Values estimated by a neural network for real and hypothetical materials.

## fcc Au(111)/cubic BaO(100)
ML-r2SCAN+rVV10 with HSE06 band edges results
remark: this method failed a lab check
E_F − E_v at the interface: 0.9 eV

## AlCrO3 (C2/c), at 300 K
ML-r2SCAN+U results
100 × κ_C/(κ_P + κ_C): 1